Estimates, from a fitted model

For each compound: ML-estimated bulk modulus [gigapascals]; ML-estimated thermal conductivity [W/(m K)]; ML-estimated maximum zone-centre phonon frequency [cm⁻¹]; ML-estimated formation enthalpy [eV/atom]
Rb0.1Li0.9Br | 22.9 1.06 210 -1.85
Ti$_3$Y$_2$Ba$_3$O$_{12}$ | 129 1.88 770 -3.53
Mg$_{0.997}$Yb$_{1.998}$Na$_{0.002}$Zn$_{0.003}$O$_4$ | 144 4.51 650 -3.51
ReCrS$_4$ | 59 13.6 420 -0.68
Fe$_2$S$_2$O | 63 4.72 610 -0.82
Gd$_4$InLiO$_8$ | 126 1.94 660 -3.26
Ti$_{0.6}$Al$_{0.4}$N | 264 24.3 660 -1.69
CeSi$_4$Ir$_4$ | 191 5.9 480 -0.90